Approximate values from a learned model

monoclinic Ni2Cu2Ag in C2/m / ML-r²SCAN / Poisson's ratio σ 0.351
Bi3Co2Zn3 in P-62m / ML-r²SCAN / hyperbolic window width 0.000 eV
hexagonal Zr3CoAl3Si2 in P-62m / ML-r²SCAN / interband imaginary permittivity ε″ at 5 eV 11.5
orthorhombic Ba5Ca5Mg6Pd5Au4 in Cmmm / ML-r²SCAN (remark: probably metallic, and in good metals electrons carry most of the heat) / minimum phonon thermal conductivity 0.403 W/(m K)
hexagonal LiCu2SiPt in P6/mmm / ML-r²SCAN / minimum reflectance of the dip 41.7 %
Ca3Ga24Ni13Pd6Pt2 in C2/m / ML-r²SCAN / interband imaginary permittivity ε″ at 1 eV 39.1
tetragonal Sr2Au3InSn4 in P-4m2 / ML-r2SCAN+rVV10 / single-crystal elastic constant C12 50 GPa
Au6CoAl3 in P21/m / ML-r²SCAN / spin polarization of the current 33 %